Neural-network predictions for possibly hypothetical materials (not simulated directly)

With ML-r2SCAN+rVV10 with HSE06 band edges, we obtain for single-layer ZrS3 on an Ag(111) electrode (remark: this method failed a lab check) an n-type barrier height of 0.04 eV. With ML-r2SCAN+rVV10 with HSE06 band edges, we obtain for single-layer MoS2 on a Ti(10-11) electrode (remark: this method failed a lab check) an n-type barrier height of 1.01 eV. Calculations on single-layer ZrSe2 on an As(0001) electrode with ML-r2SCAN+rVV10 with HSE06 band edges (remark: this method failed a lab check) yield an n-type barrier height of 0.23 eV. With ML-r2SCAN+rVV10 with HSE06 band edges, we obtain for monolayer MoSi2N4 on NbC(100) (remark: this method failed a lab check) an n-type barrier height of 0.05 eV. Calculations on single-layer α-In2Se3 (tetrahedral In down) on an Au(110) electrode with ML-r2SCAN+rVV10 with HSE06 band edges (remark: this method failed a lab check) yield an n-type barrier height of 0.31 eV. Calculations on single-layer MoSSe (Se side down) on a HfN(100) electrode with ML-r2SCAN+rVV10 with HSE06 band edges (remark: this method failed a lab check) yield an n-type barrier height of 0.40 eV. Calculations on single-layer WSi2N4 on a Co(10-10) electrode with ML-r2SCAN+rVV10 with HSE06 band edges (remark: this method failed a lab check) yield an n-type barrier height of 0.54 eV. With ML-r2SCAN+rVV10 with HSE06 band edges, we obtain for single-layer SnS on a 1T-TaSe2 electrode (remark: this method failed a lab check) an n-type barrier height of 1.73 eV. Calculations on monolayer MoS2 on TaS2 with ML-r2SCAN+rVV10 with HSE06 band edges (remark: this method failed a lab check) yield an n-type barrier height of 1.71 eV. With ML-r2SCAN+rVV10 with HSE06 band edges, we obtain for single-layer GeS on an In(101) electrode (remark: this method failed a lab check) an n-type barrier height of 0.81 eV. With ML-r2SCAN+rVV10 with HSE06 band edges, we obtain for single-layer PtTe2 on a VS2 electrode (remark: this method failed a lab check) an n-type barrier height of 0.91 eV. Calculations on monolayer α-In2Se3 (octahedral In down) on NbSe2 with ML-r2SCAN+rVV10 with HSE06 band edges (remark: this method failed a lab check) yield an n-type barrier height of 0.34 eV.